amorphous In21Ge19Te60 | ML-r2SCAN with HSE06's shift (remark: a learned potential made the glass; this method failed a lab check) | predicted Tauc gap 0.6 eV
Sn3Ni2Te3 (0001) surface [R-3] | ML-RPBE | adsorption energy of atomic hydrogen at the GGA-RPBE level 0.2 eV
Al2GaBe7Cr2 [P-3m1] | ML-r2SCAN | shear modulus of elasticity 109 GPa
Re(0001) deposited on Sn-terminated CaSnO3(010) | ML-r2SCAN+rVV10 (remark: this method failed a lab check) | ideal work of separation (W_sep) 2.5 J/m^2
HfGa4AlSc3ZnO15 [P21] | ML-r2SCAN | predicted bandgap 3.7 eV
Li2SiS3 [Cc], lithium interstitial migration, ion charge: 1, path: the easiest | ML-r2SCAN on a learned potential's paths | E_mig 0.3 eV
VZnBiCaO6 (001) surface [P21/m] | ML-r2SCAN | VBM depth below vacuum 6.5 eV
Mn5Ge (130) surface [Cmmm] | an ML model of the study of adsorption in HSE06 (starting from r2SCAN's structures) | HSE06 adsorption energy of HCOO -2.3 eV
CuGa2 on top of Si(100), with Cl segregated at the interface | ML-r2SCAN with HSE06 band edges (remark: this method failed a lab check) | Schottky barrier height for electrons 0.6 eV
ErPt2 on top of Ga2AsP(110) | ML-r2SCAN with HSE06 band edges (remark: this method failed a lab check; 4f levels left out) | Schottky barrier height for electrons 1.0 eV
1L-phosphorene contacted by TaN(110) | ML-r2SCAN+rVV10 with HSE06 band edges (remark: this method failed a lab check) | Schottky barrier height for electrons 0.6 eV
non-crystalline Al18.6Hf17.9O63.6 | ML-r2SCAN+rVV10 (remark: a learned potential made the glass) | formation energy per atom -3.5 eV per atom
(CaO)0.446(Y2O3)0.205(SiO2)0.349 glass | ML-r2SCAN+rVV10 (remark: a learned potential made the glass) | formation energy per atom -3.4 eV per atom
1L-MoS2–amorphous SrO interface | ML-r2SCAN with hybrid band edges (remark: a learned potential made the glass; this method failed a lab check) | conduction band discontinuity (SrO relative to MoS2) 2.7 eV
1L-HfSe2 contacted by Ir(111) | ML-r2SCAN+rVV10 with HSE06 band edges (remark: this method failed a lab check) | Schottky barrier height for electrons 0.4 eV
Zn2AgPPd2S6 [Pmn21] | ML-r2SCAN | bulk modulus K 73 GPa
Co(0001) deposited on Pt2Si(101) | ML-r2SCAN+rVV10 (remark: this method failed a lab check) | ideal work of separation (W_sep) 3.2 J/m^2
Pt3Sn(111) deposited on BeAl2O4(101) | ML-r2SCAN+rVV10 with HSE06 band edges | Schottky barrier height for electrons 5.1 eV
Cd(0001) deposited on BaWO4(101) | ML-r2SCAN+rVV10 (remark: this method failed a lab check) | ideal work of separation (W_sep) 0.4 J/m^2
Co8Si2Ni3Rh3 [Pm] | ML-r2SCAN | bulk modulus K 218 GPa
Sc6MnFe2 [P-62m] | ML-r2SCAN | predicted bandgap 0.0 eV
non-crystalline Si–In–O–N (37.9 at.% Si, 4.2 at.% In, 9.3 at.% O and 48.6 at.% N) | ML-r2SCAN with HSE06's shift (remark: a learned potential made the glass; this method failed a lab check) | predicted Tauc gap 4.0 eV
junction between In0.125Ga0.875As0.125Sb0.875 and AlGaSb (12.5% Al) (substrate: ZnS0.25Te0.75(110)) | ML-HSE06 + SOC (remark: this method failed a lab check) | valence band offset of In0.125Ga0.875As0.125Sb0.875 with respect to Al0.125Ga0.875Sb 0.0 eV
junction between InAlAs (37.5% In) and AlSb (substrate: GaSb(001)) | ML-HSE06 + SOC (remark: this method failed a lab check) | conduction band offset of AlSb with respect to In0.375Al0.625As 0.7 eV